Machine-learning estimates, not calculations

| formula | symmetry | system | functional | remark | ε(+1/0) above the valence band maximum [eV] |
|---|---|---|---|---|---|
| 3C-SiC | F-43m | complex of beryllium at a silicon site and indium replacing a carbon atom | ML-estimated HSE06 | shallow levels aren't counted | 0.78 |